Estimated by a model fitted to DFT

We ran surrogate r2SCAN+rVV10 on P63/mmc Ru(0001) on R-3m Ba3As2O8(0001) (remark: this method failed a lab check: work of separation) and found that its work of separation is 0.48 J/m².

We ran surrogate r2SCAN+rVV10 on Ag(111) in contact with Li2O(111) (remark: this method failed a lab check: a work of adhesion's change between two substrates) and found that its work of separation is 0.59 J/m².

We ran surrogate r2SCAN+rVV10 on P63/mmc MoSe2(0001) on F-43m AlAs(110) and found that its work of separation is 0.26 J/m².

When FePt(100) (P4/mmm)/Pb(100) (Fm-3m) is calculated with surrogate r2SCAN+rVV10, the work of separation is 2.16 J/m².